Crystal; Symmetry; Functional; Remark; Estimated change in the smallest direct energy gap per unit volumetric strain [eV]
YNi2BiP2O10; P21/m; ML-r²SCAN+U; -; -1.23
rhodium tetrafluoride; Fdd2; ML-r2SCAN; -; 0.32
radium zirconium oxide RaZr2O5; C2; ML-r2SCAN; -; 0.42
Ba2RuO5; I4mm; ML-r2SCAN; -; 0.54
Ba2GeO6Te; R3; ML-r2SCAN; -; 2.32
Co2CdBa3Se6O24; C2/c; ML-r²SCAN+U; -; -0.28
zirconium titanium sulfide Zr2TiS6; C2/m; ML-r²SCAN+rVV10; -; 2.92
DySb3Se4S2; P21/m; ML-r²SCAN+rVV10; 4f levels left out; 2.10
barium strontium manganese selenide BaSrMnSe3; Pnma; ML-r²SCAN+rVV10; -; 2.25
Cs2ZnSn; I41/amd; ML-r2SCAN; -; 0.47
palladium thiophosphate; P-3m1; ML-r²SCAN+rVV10; -; 2.29
Ag8Cu8Al15ReS32; P-4; ML-r2SCAN; -; -0.40
ZnRb2H2S3O12; I-42m; ML-r2SCAN; -; -3.46
Rb35SbTe21S2; I4/m; ML-r²SCAN+rVV10; -; -0.23
C17H22As2Y2; P1; ML-r²SCAN+rVV10; -; 0.91
lead magnesium sulfide Pb3MgS4; P4/mmm; ML-r2SCAN; -; 2.78
Rb2VO8P2; P4bm; ML-r²SCAN+U; -; -0.22
sodium bismuth oxide NaBiO2; R-3m; ML-r²SCAN+rVV10; -; 0.02
AuPdSbO6; P-31c; ML-r2SCAN; -; -2.35
Co2RbAs3O10; P-1; ML-r²SCAN+U; -; -0.12
Ni2Li5Cl2O2F3; P3; ML-r²SCAN+U; -; -0.46
Hg2SrAs2O8; P-1; ML-r²SCAN+U; -; -0.65
barium calcium hafnium oxide BaCa3Hf4O12; Cm; ML-r2SCAN; -; -1.52
nickel vanadium oxide NiVO3; R-3m; ML-r2SCAN; -; 0.94
ZnSn2Cl6; P1; ML-r2SCAN; -; 1.79
CaCuCr2O8; P-1; ML-r2SCAN; -; 1.54
C20H18N4; P-1; ML-r2SCAN; -; 0.81
Na3Li3Ga2F12; Ia-3d; ML-r2SCAN; -; -4.31
calcium pyrotantalate; Pbca; ML-r2SCAN; -; -1.82
Rb5Co2O4Br; I4mm; ML-r2SCAN; -; -2.36
Ca2GeF8; C2/m; ML-r2SCAN; -; -3.64
Li4Sr3P3O12Cl; P-43n; ML-r2SCAN; -; -5.21